Rough figures, taken from calculations and perturbed at random

Formula & Symmetry & System & Theory & Remark & Result \\
\hline
diamond cubic Si & Fd-3m & Al on Si's site next to In on Si's site & approximate HSE06 & - & neutral complex dissociation energy 1.48 eV \\
hexagonal La2O3 & - & nearest-neighbour pair of the Sr_La substitutional defect and the H interstitial & approximate HSE06 & the host may rearrange around Sr_La–H_i(+1); the host may rearrange around Sr_La(+1) & binding energy (Fermi level at the host's own trapped hole's level) 0.51 eV \\
bixbyite In2O3 & Ia-3 & vacant O site next to a V_O vacancy & approximate HSE06 & - & binding energy at E_F = the host's own trapped hole's level -0.85 eV \\
monoclinic Ga2O3 & - & Li_Ga-N_O pair & approximate HSE06 & - & complex binding energy for total charge -3 -1.57 eV \\
Hf0.5Zr0.5O2 in hafnia's polar orthorhombic form, with Hf and Zr in alternate (001) planes & - & nearest-neighbor pair of Y on the Hf site and Sr on the Hf site & approximate HSE06 & - & energy released by the reaction Sr_Hf(-2) + Y_Hf(-1) → Sr_Hf–Y_Hf(-3) -0.58 eV \\
monoclinic HfO2 & P21/c & F_O-Lu_Hf pair & approximate HSE06 & - & binding energy at E_F = the host's own trapped hole's level 0.05 eV \\
wurtzite GaN & P63mc & nearest-neighbor pair of O in place of one N atom and a F atom occupying a N site & approximate HSE06 & - & binding energy for E_F pinned at the conduction band's bottom 0.39 eV \\
crystalline InGaZnO4, with Ga and Zn ordered in rows & - & hafnium in place of one indium atom paired with a V_Ga vacancy & approximate HSE06 & Hf_In–v_Ga can rearrange into a lower defect; v_Ga(-2) can rearrange into a lower defect; v_Ga can rearrange into a lower defect & binding energy (positive if they attract) (Hf_In(+1) + v_Ga(-2) → Hf_In–v_Ga(-1)) 0.99 eV \\
alpha-quartz SiO2 & P3221 & first-neighbour pair formed by C at a site normally held by Si and N on the O sublattice & approximate HSE06 & the host may rearrange around C_Si–N_O(+1) & pair binding energy (C_Si(0) + N_O(+1) → C_Si–N_O(+1)) 2.03 eV \\
4H-SiC & P6$_{3}$mc & defect pair of vanadium substituting for Si and a vacant C site & approximate HSE06 & - & binding energy (positive if they attract) (vanadium_Si(0) + v_C(+2) → vanadium_Si–v_C(+2)) 0.82 eV \\
wurtzite AlN & - & Zn on the Al site next to the Al vacancy & approximate HSE06 & Zn_Al–v_Al can rearrange into a lower defect; v_Al can rearrange into a lower defect & binding energy (positive if they attract) (Zn_Al(-1) + v_Al(0) → Zn_Al–v_Al(-1)) -0.03 eV \\
monoclinic ZrO2 & - & empty Zr lattice site immediately neighbouring Nb on the Zr sublattice & approximate HSE06 & the host may rearrange around Nb_Zr–v_Zr(0); the host may rearrange around v_Zr(-1); v_Zr can rearrange into a lower defect & association energy for Nb_Zr(+1) + v_Zr(-1) → Nb_Zr–v_Zr(0) 0.4 eV \\